Q: What does ML-r2SCAN+U give for SrIn2TiF8 in P2/m, no. 10?
A: The vibrational free energy (100 K) is 36.1 meV/atom.

Q: What does ML-r2SCAN meta-GGA give for ZrCuAl in Imm2?
A: The highest plasma frequency is 4.44 eV.

Task: estimate the ML-r2SCAN meta-GGA result for BaPtTeO6 in P312, no. 149.
Answer: vibrational free energy (100 K) 66.2 meV/atom

Task: estimate the ML-r2SCAN meta-GGA result for MgTi2O5 in Cmcm, no. 63.
Answer: hydrostatic bulk modulus 167 GPa

Q: What does ML-r2SCAN meta-GGA give for YSAG (Y3Sc2Al3O12)?
A: The vibrational free energy (600 K) is -19 meV/atom.

Q: What does ML-DD-r2SCANH with spin-orbit coupling give for BaAg2Se2 in P-3m1, no. 164?
A: The excess of the least direct gap over the band gap by DD-r2SCANH is 0.000 eV.

Q: What does ML-r2SCAN meta-GGA give for BaMg4Al2 in Cmmm, no. 65?
A: The interband ε2 (1.25 eV) is 28.7.

Q: What does ML-r2SCAN+rVV10 give for Cs4Li2NbB3Pb3Se13 in Ama2, no. 40?
A: The estimated least direct gap with spin-orbit coupling is 1.84 eV.

Task: estimate the ML-r2SCAN meta-GGA result for V2Ir21B6 in Fm-3m, no. 225.
Answer: vibrational free energy (200 K) 21.9 meV/atom

Task: estimate the ML-r2SCAN+rVV10 result for Ag2MgSiTe4 in I-42m, no. 121.
Answer: isochoric specific heat at 298 K 0.244 J/(g K)

Q: What does ML-r2SCAN meta-GGA give for PtGa4Nb2 in Cmcm?
A: The lowest plasmon is 17.4 eV.

Task: estimate the ML-r2SCAN meta-GGA result for BaAl2O4 in P6_3, no. 173.
Answer: zero point energy 77 meV/atom

Q: What does ML-r2SCAN+rVV10 give for MgAgSb2Te2S3 in Pna21?
A: The estimated least direct gap slope with log volume is 1.96 eV.

Q: What does ML-r2SCAN meta-GGA give for TiSe in F-43m?
A: The formation energy with spin-orbit coupling is -1.03 eV/atom.

Q: What does ML-r2SCAN+rVV10 give for Sr4Ca3BeSb5 in I4mm, no. 107?
A: The resistivity times mean free path along worst axis is 373 ×10⁻¹⁶ Ω m².

Task: estimate the ML-r2SCAN meta-GGA result for Re3Co3N in Fd-3m, no. 227.
Answer: size of the spin polarisation at Fermi level 31.7 %

Task: estimate the ML-r2SCAN+rVV10 result for TaBr2 in P-3m1.
Answer: mean phonon frequency 144 cm-1

Task: estimate the ML-r2SCAN+rVV10 result for Ba5Te4O in Immm, no. 71.
Answer: elastic constant (C66) 20.8 GPa

Q: What does ML-r2SCAN meta-GGA give for Sc12MnFe3Ir2 in P-1, no. 2?
A: The resistivity times mean free path along worst axis is 54 ×10⁻¹⁶ Ω m².

Q: What does ML-r2SCAN meta-GGA give for Ba2LiPtO6 in P2_1/c, no. 14?
A: The states at Fermi level with spin-orbit coupling is 0.410 per eV per atom.

Task: estimate the ML-r2SCAN meta-GGA result for V4Mn3C2 in I4/mmm, no. 139.
Answer: net moment 0.055 μB/atom

Task: estimate the ML-r2SCAN+rVV10 result for NiVTe in P-3m1.
Answer: mean interband ε2 from 800 to 2500 nm 20.7

Q: What does ML-r2SCAN meta-GGA give for Na3Al(BO3)2 in P21/c?
A: The total infrared intensity is 7160 km/mol.

Task: estimate the ML-HSE06+SOC result for GaP/In0.125Al0.75Ga0.125As on AlP(001).
Answer: estimated second layer's gap 1.46 eV